Compound, Functional, Remark, Valence band discontinuity ΔEv (positive if higher in the film) [eV]
orthorhombic iron diphosphide (101)/orthorhombic Ca3SiO (100) heterojunction, ML-r²SCAN+rVV10 with HSE06 band edges, -, -0.91
γ-Li3PO4 (101)/chalcopyrite copper aluminum ditelluride (110) heterojunction, ML-r²SCAN+rVV10 with HSE06 band edges, -, -3.73
cubic cesium hydride (110)/hexagonal CaIn2P2 (0001) heterojunction, ML-r²SCAN+rVV10 with HSE06 band edges, -, -2.05
tetragonal Ba2HfS4 (001)/cubic gallium nitride (100) heterojunction, ML-r²SCAN+rVV10 with HSE06 band edges, -, -0.65
"tetragonal lanthanum copper oxysulfide (101)/ilmenite-type calcium stannate (10-14) heterojunction, lattice match 2", ML-r²SCAN+rVV10 with HSE06 band edges, -, 2.98
half-Heusler ThNiSn (110)/M'-GdTaO4 (010) heterojunction, ML-r²SCAN+rVV10 with HSE06 band edges, 4f levels left out, 4.56
β-PbF2 (111)/cubic Ca3SnO (110) heterojunction, ML-r²SCAN+rVV10 with HSE06 band edges, -, -4.89
orthorhombic Te2SO7 (110)/cubic polonium dioxide (111) heterojunction, ML-r²SCAN+rVV10 with HSE06 band edges, -, -0.39
orthorhombic strontium zinc oxide (100)/hexagonal tungsten diselenide (0001) heterojunction, ML-r²SCAN+rVV10 with HSE06 band edges, -, 0.15
eulytite-type bismuth germanate (100)/orthorhombic yttrium orthoaluminate (110) heterojunction, ML-r²SCAN+rVV10 with HSE06 band edges, -, 0.34
tetragonal strontium hydride chloride (001)/hexagonal cadmium sulfide (0001)A heterojunction, ML-r²SCAN+rVV10 with HSE06 band edges, -, -0.64
Fm-3m PbF2(111) on F-43m SiGe(110), ML-r²SCAN+rVV10 with HSE06 band edges, -, -3.47
tetragonal copper zinc germanium sulfide (110)/tetragonal zirconia (100) heterojunction, ML-r²SCAN+rVV10 with HSE06 band edges, -, 2.46
P-3m1 SrMg2N2(0001) on P42/nmc ZrO2(101), ML-r²SCAN+rVV10 with HSE06 band edges, -, 2.83
trigonal bismuth phosphate (10-10)/tetragonal silver aluminum sulfide (101) heterojunction, ML-r²SCAN+rVV10 with HSE06 band edges, -, -2.40
orthorhombic dicalcium silicide (100)/trigonal BaMg2Sb2 (0001) heterojunction, ML-r²SCAN+rVV10 with HSE06 band edges, -, 0.63
cubic calcium sulfide (100)/tetragonal copper gallium diselenide (101) heterojunction, ML-r²SCAN+rVV10 with HSE06 band edges, -, -0.88
Pnma LaBO3(011) on R-3c Al2O3(0001), ML-r²SCAN+rVV10 with HSE06 band edges, -, -0.02
tetragonal InGaSb2 (100) [zincblende (110)]/hexagonal Ba4Ta2O9 (10-10) heterojunction, ML-r²SCAN+rVV10 with HSE06 band edges, -, 2.24
orthorhombic gold(III) oxide (100)/cubic rubidium selenide (110) heterojunction, ML-r²SCAN+rVV10 with HSE06 band edges, -, -0.46
"trigonal SrMg2Sb2 (0001)/tetragonal Th2N2Te (101) heterojunction, lattice match 2", ML-r²SCAN+rVV10 with HSE06 band edges, -, 0.68
cubic lead telluride (100)/cubic carbon (110) heterojunction, ML-r²SCAN+rVV10 with HSE06 band edges, -, 0.88
orthorhombic zinc monoantimonide (100)/rhombohedral NaErS2 (10-14) heterojunction, ML-r²SCAN+rVV10 with HSE06 band edges, 4f levels left out, 1.43
cubic rubidium auride oxide (110)/silica (101) (I-42d) heterojunction, ML-r²SCAN+rVV10 with HSE06 band edges, -, 5.48